Estimates for ideal, clean interfaces

1. orthorhombic Sr2In2O5(100) with a cubic BaZrO3(100) overlayer: ML-r²SCAN+rVV10 W_sep 1.76 J/m²
2. P21/m ZrTe3(001) on Fd-3m Ge(100): ML-r²SCAN+rVV10 (remark: this method failed a lab check: work of separation) W_sep 0.7 J/m²
3. tetragonal WO3(001) with a cubic Laves phase ZrW2(100) overlayer: ML-r²SCAN+rVV10 (remark: this method failed a lab check: work of separation) W_sep 3.2 J/m²
4. 4H-CdBr2(0001) with an orthorhombic Ag2BaSnS4(100) overlayer: ML-r²SCAN+rVV10 W_sep 0.22 J/m²
5. Ag(001) bonded to MoSi-terminated Mo3Si(001) (A15 structure): ML-r²SCAN+rVV10 (remark: this method has passed no lab check, and failed one on pairs that react) W_sep 2.31 J/m²
6. cubic InP(100) with a cubic RbMnF3(100) overlayer: ML-r²SCAN+rVV10 W_sep 0.91 J/m²
7. P6/mmm TiB2(10-12) on P42/mnm SnO2(100): ML-r²SCAN+rVV10 (remark: this method failed a lab check: work of separation) W_sep 3.09 J/m²
8. Fm-3m ScB12(110) on Fm-3m SrF2(110): ML-r²SCAN+rVV10 (remark: this method failed a lab check: work of separation) W_sep 1.21 J/m²
9. Fm-3m Pb(100) on I-42m Cu2CdSnS4(001): ML-r²SCAN+rVV10 (remark: this method failed a lab check: work of separation) W_sep 0.52 J/m²
10. tetragonal ZnSnP2(100) with a monoclinic Pd7Se2(001) overlayer: ML-r²SCAN+rVV10 (remark: this method failed a lab check: work of separation) W_sep 2.29 J/m²
11. I41/amd Sn(110) on R-3m KNdS2(0001): ML-r²SCAN+rVV10 (remark: this method failed a lab check: work of separation) W_sep 0.35 J/m²
12. tetragonal AgTcO4(001) with a cubic ScB12(100) overlayer: ML-r²SCAN+rVV10 (remark: this method failed a lab check: work of separation) W_sep 2.61 J/m²
13. CaCu5-type YCo5(11-21) with a trigonal Ta2C(0001) overlayer: ML-r²SCAN+rVV10 W_sep 4.8 J/m²
14. P-6m2 TaN(11-20) on I4/mmm WSi2(110): ML-r²SCAN+rVV10 W_sep 3.62 J/m²
15. P42/nmc ZrO2(001) on P4/nmm Bi2OS2(001): ML-r²SCAN+rVV10 W_sep 0.39 J/m²
16. B2 TiRe(100) with a rhombohedral Bi4Se3(0001) overlayer: ML-r²SCAN+rVV10 W_sep 2.73 J/m²
17. cubic RbMnF3(100) with an orthorhombic CoB(110) overlayer: ML-r²SCAN+rVV10 (remark: this method failed a lab check: work of separation) W_sep 1.25 J/m²
18. ferroelectric orthorhombic HfO2(110) with a cubic CsAu(110) overlayer: ML-r²SCAN+rVV10 W_sep 0.85 J/m²
19. Cr(110) bonded to Sr-terminated SrZrO3(010) (orthorhombic perovskite structure): ML-r²SCAN+rVV10 (remark: this method failed a lab check: a work of adhesion's change between two substrates) W_sep 1.3 J/m²
20. cubic Rb2S(111) with a trigonal TiTe2(0001) overlayer: ML-r²SCAN+rVV10 (remark: this method failed a lab check: work of separation) W_sep 0.26 J/m²
21. sodalite-type Ca4Al6O13(100) with an orthorhombic FeAl3Si2(001) overlayer: ML-r²SCAN+rVV10 (remark: this method failed a lab check: work of separation) W_sep 1.4 J/m²
22. Ce(001) bonded to HfO2(001) (tetragonal zirconia structure): ML-r²SCAN+rVV10 (remark: this method failed a lab check: a work of adhesion's change between two substrates) W_sep 1.99 J/m²
23. P-3m1 La2O3(0001) on F-43m GaAs(110): ML-r²SCAN+rVV10 W_sep 0.83 J/m²
24. hexagonal Hf5Si3(0001) with a hexagonal NiSb(10-10) overlayer: ML-r²SCAN+rVV10 W_sep 2.77 J/m²
25. fcc Au(111) with a hexagonal CuS(0001) overlayer: ML-r²SCAN+rVV10 W_sep 1.42 J/m²
26. I23 Bi12SiO20(110) on R3m BaTiO3(11-20): ML-r²SCAN+rVV10 W_sep 0.86 J/m²
27. tetragonal LaOF(101) with a cubic Mo3Ge(111) overlayer: ML-r²SCAN+rVV10 (remark: this method failed a lab check: work of separation) W_sep 1.93 J/m²
28. monoclinic ZnAs2(100) with a cubic Cs2TeBr6(100) overlayer: ML-r²SCAN+rVV10 W_sep 0.28 J/m²
29. fcc Co(110) with a tetragonal ZrSiSe(001) overlayer: ML-r²SCAN+rVV10 W_sep 1.53 J/m²
30. cubic BaNbO3(111) with a hexagonal Ta5N6(0001) overlayer: ML-r²SCAN+rVV10 W_sep 1.97 J/m²
31. InSe(0001) (P6_3/mmc) with a hexagonal Sc2O2S(0001) overlayer: ML-r²SCAN+rVV10 W_sep 0.23 J/m²
32. F-43m BeSe(110) on I41/a SrMoO4(001): ML-r²SCAN+rVV10 W_sep 0.59 J/m²